Surrogate-model predictions

When a Cu(110) [Fm$\bar{3}$m]/HfC(100) [Fm$\bar{3}$m] junction is calculated with estimated r2SCAN+rVV10, the interface separation energy is 2.45 J/m^2.